Estimates, from a fitted model

# ML-estimated formation energy [eV/atom]
Lu4Zr4CO16, -3.58
Zr3N, -1.07
Cs₂PdPb₃Cl₁₀, -1.42
Tl(AgTe)₂, -0.16
Tl₄PbCl₆, -1.10
Ba4PdO6, -2.38
monoclinic Ga₄ZrO₈ (C2/m), -2.59
AlGaCl6, -1.61
BeCeS₃, -1.80
HfGd₃, -0.09
Gd2Hf2Se7, -1.76
strontium bromate, -0.82
Br2Rh, -0.52
GdNbSe4, -1.33
Zr₄Ge, -0.54
HgSb, 0.01
PrP₄, -0.78
MoAs₂S₇, -0.30
Cs2SCl4, -1.45
Cl₁₂NiSb₂, -0.87
Cu₅As₂S₁₂, -0.19
Cs₂Sr₂O₃, -2.24
rhombohedral La₂GaCrO₆ (R-3c), -3.12
Zr5Ge4, -0.95
Sm₆ReO₁₁, -3.43
KIn₅S₈, -0.87
monoclinic MgH₂WO₅ (C2/c), -2.04
iron(III) iodide, -0.30
MoAu₄, 0.14
PrFe9Si4, -0.34
thallium(III) sulfide, -0.24
ScCuAu₄, -0.42